These calculated values have been blurred a little, so none is exact

Q: What does approximate HSE06 give for the Ta_Hf-Y_Hf pair in polar orthorhombic HfO2?
A: The energy of the 0/-1 transition below the conduction band bottom is 1.32 eV.

Q: What does approximate HSE06 give for the Te_Si substitutional defect and Pt at a site normally held by Si on neighbouring sites in Si-I?
A: The transition level above valence band (+2/+1) is 0.29 eV.

Q: What does approximate HSE06 give for the C_Al substitutional defect and F at a site normally held by O side by side in α-Al2O3 (R-3c) (remark: C_Al–F_O(-4) can rearrange into a lower defect; C_Al–F_O(-4) has rearranged away from the named sites; C_Al–F_O(-4) may not be converged; C_Al–F_O can rearrange into a lower defect; the host may rearrange around C_Al(-3))?
A: The stabilization energy of the pair in C_Al(-3) + F_O(-1) → C_Al–F_O(-4) is 6.05 eV.